{"formula": "CaLa3TbIn9", "sg": "R-3m, #166", "xc": "ML-r²SCAN", "rigidity modulus [GPa]": 30.6}
{"formula": "Pd(111) on ThO2(111) (fluorite structure)", "xc": "ML-r2SCAN+rVV10 with HSE06 band edges", "Schottky barrier height for electrons [eV]": 3.15}
{"formula": "Sr(InO)2(PO4)2", "sg": "C2/c, #15", "xc": "ML-r2SCAN+U", "hole effective mass mh* [m₀]": 7.7}
{"formula": "KAl2GeAs", "sg": "P-3m1, #164", "xc": "ML-r2SCAN+rVV10", "hole effective mass mh* [m₀]": 0.47}
{"formula": "MgNb6Al", "sg": "R-3m, #166", "case": "(0001) facet", "xc": "ML-r²SCAN", "E_surf [J m-2]": 1.93}
{"formula": "P63/mmc Mg(10-11) on I-42d CuInSe2(101)", "xc": "ML-r2SCAN+rVV10", "remark": "this method failed a lab check", "W_sep [J m-2]": 1.17}
{"formula": "YIrP", "sg": "P-62m, #189", "xc": "ML-r²SCAN", "ΔEf [eV/atom]": -1.27}
{"formula": "CdMoTeO6", "sg": "P-421m", "case": "interstitial H", "xc": "ML-r2SCAN+rVV10 with HSE06 band edges", "remark": "further charges may be stable", "(0/-) thermodynamic transition level above the valence band edge [eV]": 3.75}
{"formula": "P-1 HfZrO4(001) [baddeleyite (001)] on Pm-3m CsPbCl3(100)", "xc": "ML-r2SCAN+rVV10 with HSE06 band edges", "valence band step from CsPbCl3 to HfZrO4 [eV]": -2.51}
{"formula": "SrLa2In2O7", "sg": "I4/mmm, #139", "case": "point defect In_{La}", "xc": "ML-HSE", "remark": "further charges may be stable", "(+/0) thermodynamic transition level above the valence band edge [eV]": 0.44}
{"formula": "Mo host with Sr solute at T = 750 K", "xc": "ML-r²SCAN", "free energy of grain boundary segregation [eV]": -2.22}
{"formula": "Ca2Pd3GaSi4", "sg": "P-4m2", "case": "(112) surface", "xc": "ML-r²SCAN", "E_vac − EF [eV]": 4.06}
{"formula": "V6SiAg6Pd16Au15", "sg": "R-3m, #166", "xc": "ML-r²SCAN", "resistivity ρ at 300 K [μΩ·cm]": 39.7}
{"formula": "amorphous Ba2Ga2O5 on Si", "xc": "ML-r2SCAN with hybrid band edges", "remark": "a learned potential made the glass; this method failed a lab check", "conduction band step from Si to Ba2Ga2O5 [eV]": 0.84}
{"formula": "Ca4Sn4O11", "sg": "P1, #1", "case": "point defect H_{i}", "xc": "an ML model of the study of a defect (r2SCAN, against HSE06's band edges)", "remark": "further charges may be stable", "defect formation enthalpy at mid-gap EF under the growth conditions most favourable to the defect [eV]": 0.93}
{"formula": "ZrTi2", "sg": "I4/mmm, #139", "xc": "ML-r2SCAN, quasi-harmonic to first order", "r2SCAN-calculated average linear thermal expansivity at room temperature [ppm/K]": 7.9}